Output of a DFT surrogate for known or invented materials (not simulated directly):

Compound; Symmetry; System; Theory; Remark; Result
FeCu₃ intermetallic; Pm3̄m; Fe_Cu–Cu_Fe double antisite, charge: 0; ML-r²SCAN; -; energy cost of swapping two nearby atoms 0.14 eV
In₀.₈₁₂₅Al₀.₁₈₇₅As₀.₁₂₅P₀.₈₇₅/Ga₀.₆₈₇₅Al₀.₃₁₂₅As interface on Zn₀.₀₆₂₅Mg₀.₉₃₇₅Se(001); -; -; ML-HSE06 + spin-orbit coupling; this method failed a lab check; conduction band offset of Al₀.₃₁₂₅Ga₀.₆₈₇₅As with respect to In₀.₈₁₂₅Al₀.₁₈₇₅As₀.₁₂₅P₀.₈₇₅ 0.06 eV